# ML estimates for real and hypothetical materials

Calculations on crystalline V3Pt deposited on a-Al2O3 with ML-DFT-r2SCAN (remark: a learned potential made the glass; this method failed a lab check) yield an effective work function of the metal on the dielectric of 4.2 eV.